Surrogate-model predictions for known or invented materials (not simulated directly):

According to ML-DFT (r2SCAN), Y6Ge4PtF (Imm2, No. 44) has a shear modulus of 47.5 GPa.
According to ML-DFT (r2SCAN), CuPd2Hf (I4/mmm, No. 139) has a shear modulus of 69 GPa.
According to ML-DFT (r2SCAN), InMg3NaTe5 (P2_13, No. 198) has a shear modulus of 11.3 GPa.
According to ML-r²SCAN+D4, Bi2Ir (P-1, No. 2) has a shear modulus of 23.4 GPa.